BaPd₂O₄ in C2/c by ML-DFT-r2SCAN (remark: without LO-TO splitting) => highest zone-center phonon 608 cm-1
AuMgAs in P4₃2₁2 by ML-HSE06+D3 (remark: without LO-TO splitting) => highest zone-center phonon 279 cm-1
RbAgAu4O6F6 in P-1 by ML-r²SCAN+rVV10 (remark: without LO-TO splitting) => highest zone-center phonon 862 cm-1
ZnInMoF₆ in P2₁3 by ML-r²SCAN+U (remark: without LO-TO splitting) => highest zone-center phonon 533 cm-1
Na2Ca4Ta2CdS2O17 in P21/m by ML-DFT-r2SCAN (remark: without LO-TO splitting) => highest zone-center phonon 1047 cm-1
NiSb₂F₁₂ in Imma by ML-r²SCAN+rVV10 (remark: without LO-TO splitting) => highest zone-center phonon 733 cm-1
La₂Pt₂O₇ in Fd3̄m by ML-DFT-r2SCAN (remark: without LO-TO splitting) => highest zone-center phonon 629 cm-1
GeV₂O₆ in R32 by ML-r²SCAN+U (remark: without LO-TO splitting) => highest zone-center phonon 798 cm-1
BiAgO2 in C2 by ML-r²SCANh (remark: without LO-TO splitting) => highest zone-center phonon 587 cm-1
V₂Fe₃Ge₂ in R3m by ML-DFT-r2SCAN (remark: without LO-TO splitting) => highest zone-center phonon 329 cm-1
SrMgFe4O7 in Cc by ML-r²SCAN+U (remark: without LO-TO splitting) => highest zone-center phonon 692 cm-1
CuAl₂Ti₃S₈ in P4̄2m by ML-DFT-r2SCAN (remark: without LO-TO splitting) => highest zone-center phonon 441 cm-1